Estimates, from a fitted model

Ba0.92Ni4Sb6.08Sn5.92 (RT): ML-estimated modulus of rigidity = 41.8 GPa